Task: estimate the ML-r2SCAN+rVV10 result for amorphous In$_{0.62}$Ga$_{0.34}$Sn$_{0.04}$O$_{1.52}$ (remark: a learned potential made the glass).
Answer: formation energy per atom -1.85 eV/atom

Q: What does ML-HSE06 + SOC give for Si0.5625Ge0.4375/In0.625Al0.25Ga0.125As0.3125P0.6875 on Si0.25Ge0.75(001) (remark: this method failed a lab check)?
A: The E$_c$(In$_{0.625}$Al$_{0.25}$Ga$_{0.125}$As$_{0.3125}$P$_{0.6875}$) - E$_c$(Si$_{0.5625}$Ge$_{0.4375}$) is 0.32 eV.

Task: estimate the ML model of a learned potential result for amorphous Ge24Si5Te63Se8.
Answer: specific mass 5.02 g/cm^3

Q: What does ML-DFT-HSE06 give for the (10-11) surface of SnO2 (R-3m) (from the bulk band edges)?
A: The ionization energy is 9.40 eV.

Task: estimate the ML-DFT-r2SCAN result for BaMg2Si2 (Cmcm).
Answer: bulk modulus B$_0$ 47.8 GPa

Q: What does ML-DFT-r2SCAN give for Al$_2$Nb$_4$O$_{13}$ (aluminum niobium oxide) (C2/m) (remark: without LO-TO splitting)?
A: The maximum zone-center phonon frequency (no LO-TO splitting) is 975 cm⁻¹.

Task: estimate the ML-DFT-HSE06 result for Mn$_{\mathrm{i}}$ in MgMnSc$_2$O$_6$ (magnesium manganese scandium oxide) (R$\bar{3}$) (remark: further charges may be stable).
Answer: trap level E$_t$ − E$_v$ (0/+) 3.39 eV

Task: estimate the ML-r2SCAN+D4 result for Ti$_6$Ge$_4$SbTe$_7$ (P2$_1$/m).
Answer: ΔH$_f$ -0.63 eV/atom

Q: What does ML-DFT-r2SCAN give for the (111) facet of Ba$_6$Au$_5$Ge (barium gold germanide) (Cmmm)?
A: The workfunction is 2.32 eV.

Q: What does ML-DD-RSH-CAM give for V$_{\mathrm{O}}$ in RbKGa$_2$O$_4$ (rubidium potassium gallium oxide) (Pbca) (remark: further charges may be stable)?
A: The trap level E$_t$ − E$_v$ (0/+) is 4.17 eV.

Q: What does ML-r2SCAN+rVV10 give for amorphous Bi43Ta39Pb18 oxide (remark: a learned potential made the glass)?
A: The formation energy per atom is -2.18 eV/atom.

Q: What does ML-DFT-r2SCAN give for the HfSi$_2$/Ga$_2$AsSb (110) interface?
A: The interface energy is 0.69 J/m^2.